# Predictions of a model fitted to DFT (not calculations)

[ML-r²SCAN with HSE06 band edges] Ni2Ga3–diamond(100) interface (remark: this method failed a lab check): electron Schottky barrier = 4.62 eV
[ML-r²SCAN with HSE06 band edges] TaRu–3C-SiC(110) interface (remark: this method failed a lab check): electron Schottky barrier = 0.61 eV
[ML-r²SCAN with HSE06 band edges] NiAs2 on InAlAs2(110) (remark: this method failed a lab check): electron Schottky barrier = 0.65 eV
[ML-r²SCAN with HSE06 band edges] Pt2Si–6H-SiC(000-1) interface (remark: this method failed a lab check): electron Schottky barrier = 0.95 eV
[ML-r²SCAN with HSE06 band edges] OsB2–CdS(0001) interface (remark: this method failed a lab check): electron Schottky barrier = 0.01 eV
[ML-r²SCAN with HSE06 band edges] TiTe–InAs(100) interface (remark: this method failed a lab check): electron Schottky barrier = -0.52 eV
[ML-r²SCAN with HSE06 band edges] ZrW2–BAs(110) interface (remark: this method failed a lab check): electron Schottky barrier = 1.25 eV
[ML-r²SCAN with HSE06 band edges] TaPt3 on BP(001) (remark: this method failed a lab check): electron Schottky barrier = 1.27 eV
[ML-r²SCAN with HSE06 band edges] AuZn–c-BN(001) interface (remark: this method failed a lab check): electron Schottky barrier = 3.18 eV
[ML-r²SCAN with HSE06 band edges] WIr3–Ge(110) interface (remark: this method failed a lab check): electron Schottky barrier = 0.51 eV
[ML-r²SCAN with HSE06 band edges] ZrRu–GaP(110) interface (remark: this method failed a lab check): electron Schottky barrier = 1.05 eV
[ML-r²SCAN with HSE06 band edges] Ti2Cu3–AlP(001) interface (remark: this method failed a lab check): electron Schottky barrier = 0.53 eV